ML estimates for materials that may not exist (not simulated directly):

[ML-r²SCAN] AuPd4 in I4_1/a, #88: optical dielectric constant (imaginary part, 633 nm) = 18.4
[ML-r²SCAN] Pd2InGa2 in P-3m1, #164: optical dielectric constant (imaginary part, 633 nm) = 23.3